Machine-learning estimates for known or invented materials

crystal & space group & case & theory & result \\
\hline
Hf$_{5}$Os$_{6}$Ti & Cmmm & - & ML-r²SCAN & bandwidth of hyperbolic dispersion 0.00 eV \\
In0.1875Ga0.8125Sb/In0.0625Al0.9375Sb on In0.875Al0.125As(001) & - & - & ML-HSE06 with spin–orbit coupling & predicted energy gap of In$_{0.0625}$Al$_{0.9375}$Sb 1.3 eV \\
MnVO$_{4}$H$_{2}$ & C2/m & - & ML-r2SCAN+U+rVV10 & J$_{s}$ 0.00 T \\
Bi$_{4}$CdZnCa$_{8}$ & P-31m & - & ML-r2SCAN+rVV10 & wavelength at the reflectance minimum 576 nm \\
Al$_{4}$InAs$_{5}$ & P2$_{1}$ & (100) face, from the bulk band edges & ML-r2SCAN+rVV10 & electron affinity 3.6 eV \\
LaBe3AgF11 & No. 123 & - & ML-r²SCAN & cohesive energy 5.0 eV atom⁻¹ \\
Zn3Ga4Cu11Ir2Pd & P3m1 & - & ML-r²SCAN & cohesive energy 3.8 eV atom⁻¹ \\
CuLuB$_{5}$O$_{10}$ & Ibam & - & ML-r²SCAN & net magnetic moment μ 0.02 μ_B/atom \\